Estimated by a model fitted to DFT

At the ML-predicted r2SCAN+rVV10 level, P63/mmc Ti2AlN(10-10) on P42/mnm NiF2(110) (remark: this method failed a lab check: work of separation) shows an ideal work of separation of 1.2 J/m2.
According to ML-predicted r2SCAN+rVV10, Ni3Sn4(100) [C2/m]/Co2MnAl(100) [Fm-3m] has an ideal work of separation of 3.6 J/m2.
According to ML-predicted r2SCAN+rVV10, molybdenum(100) [Im-3m]/tin(110) [I41/amd] has an ideal work of separation of 3.8 J/m2.
At the ML-predicted r2SCAN+rVV10 level, zinc fluoride (100) [P42/mnm]/lanthanum vanadate (010) [P21/c] shows an ideal work of separation of 0.8 J/m2.
According to ML-predicted r2SCAN+rVV10, iron(II,III) oxide (111) [Fd-3m]/sodium(100) [Im-3m] has an ideal work of separation of 1.7 J/m2.
According to ML-predicted r2SCAN+rVV10, molybdenum(110) [Im-3m]/NbGa3(001) [I4/mmm] has an ideal work of separation of 4.7 J/m2.
According to ML-predicted r2SCAN+rVV10, Zn(0001) on MoN(10−10) (δ-MoN structure) (remark: this method has passed no lab check, and failed one on pairs that react) has an ideal work of separation of 1.4 J/m2.
At the ML-predicted r2SCAN+rVV10 level, HZO(101) [P-1] [baddeleyite (-101)]/Cu2CdSiSe4(110) [Pmn21] shows an ideal work of separation of 0.6 J/m2.
According to ML-predicted r2SCAN+rVV10, palladium monotelluride (10-11) [P63/mmc]/aluminum(110) [Fm-3m] has an ideal work of separation of 2.3 J/m2.
At the ML-predicted r2SCAN+rVV10 level, bismuth phosphate (10-10) [P3121]/lutetium niobate (110) [C2/c] shows an ideal work of separation of 1.2 J/m2.
According to ML-predicted r2SCAN+rVV10, trinickel boride (010) [Pnma]/Ti3O(0001) [P-31c] has an ideal work of separation of 5.8 J/m2.
At the ML-predicted r2SCAN+rVV10 level, platinum(100) [Fm-3m]/trititanium aluminide (0001) [P63/mmc] shows an ideal work of separation of 6.2 J/m2.
At the ML-predicted r2SCAN+rVV10 level, R-3c Ga2O3(01-12) on R-3m GeSb2Te4(0001) shows an ideal work of separation of 0.4 J/m2.
According to ML-predicted r2SCAN+rVV10, vanadium(110)/spinel-structured zinc aluminate (001) (remark: this method failed a lab check: a work of adhesion's change between two substrates) has an ideal work of separation of 1.8 J/m2.
At the ML-predicted r2SCAN+rVV10 level, hafnium(0001)/orthorhombic perovskite-structured lanthanum indate (100) (remark: this method failed a lab check: a work of adhesion's change between two substrates) shows an ideal work of separation of 3.9 J/m2.
At the ML-predicted r2SCAN+rVV10 level, I4/mcm TiSb2(101) on P6/mmm ZrB2(0001) shows an ideal work of separation of 3.4 J/m2.
At the ML-predicted r2SCAN+rVV10 level, strontium(111)/rock salt-structured tantalum carbide (001) (remark: this method has passed no lab check, and failed one on pairs that react) shows an ideal work of separation of 1.5 J/m2.
At the ML-predicted r2SCAN+rVV10 level, copper(100) [Fm-3m]/copper selenophosphate (010) [Pmn21] (remark: this method failed a lab check: work of separation) shows an ideal work of separation of 1.5 J/m2.
According to ML-predicted r2SCAN+rVV10, Pm-3n V3Sn(100) on Pm-3n Mo3Ga(100) has an ideal work of separation of 5.3 J/m2.
According to ML-predicted r2SCAN+rVV10, copper(001)/orthorhombic perovskite-structured sodium tantalate (001) (remark: this method failed a lab check: a work of adhesion's change between two substrates) has an ideal work of separation of 0.9 J/m2.
At the ML-predicted r2SCAN+rVV10 level, I-42d CuInSe2(101) on P-3m1 MgAl2C2(0001) shows an ideal work of separation of 0.9 J/m2.
At the ML-predicted r2SCAN+rVV10 level, Pm-3m Cu3Au(111) on P-4m2 HgCdTe2(001) [zincblende (100)] (remark: this method failed a lab check: work of separation) shows an ideal work of separation of 1 J/m2.
At the ML-predicted r2SCAN+rVV10 level, YNi2(111) [Fd-3m]/gold(100) [Fm-3m] shows an ideal work of separation of 3.3 J/m2.
At the ML-predicted r2SCAN+rVV10 level, calcium(001)/C-terminated antiperovskite-structured Ti3AlC(001) (remark: this method has passed no lab check, and failed one on pairs that react) shows an ideal work of separation of 1.6 J/m2.
According to ML-predicted r2SCAN+rVV10, aluminum(111)/rock salt-structured strontium oxide (001) (remark: this method failed a lab check: a work of adhesion's change between two substrates) has an ideal work of separation of 1 J/m2.
According to ML-predicted r2SCAN+rVV10, Th2N2Te(101) [I4/mmm]/Ag2BaSnS4(010) [I222] has an ideal work of separation of 0.6 J/m2.
According to ML-predicted r2SCAN+rVV10, magnesium(0001)/B-terminated aluminium diboride-structured yttrium diboride (0001) (remark: this method has passed no lab check, and failed one on pairs that react) has an ideal work of separation of 4.2 J/m2.
According to ML-predicted r2SCAN+rVV10, Ga2AsP(100) [P-4m2] [zincblende (110)]/calcium fluoride (110) [Fm-3m] has an ideal work of separation of 0.9 J/m2.
According to ML-predicted r2SCAN+rVV10, dysprosium dihydride (110) [Fm-3m]/barium stannate (110) [Pm-3m] (remark: this method failed a lab check: work of separation) has an ideal work of separation of 2.2 J/m2.
At the ML-predicted r2SCAN+rVV10 level, CoAl(110) on PdCoO2(01−12) (delafossite structure) (remark: this method has passed no lab check, and failed one on pairs that react) shows an ideal work of separation of 2.7 J/m2.
At the ML-predicted r2SCAN+rVV10 level, magnesium diboride (10-11) [P6/mmm]/Sr3BiN(110) [Pm-3m] (remark: this method failed a lab check: work of separation) shows an ideal work of separation of 0.9 J/m2.
At the ML-predicted r2SCAN+rVV10 level, V3B4(001) [Immm]/SrPd2(100) [Fd-3m] shows an ideal work of separation of 3.1 J/m2.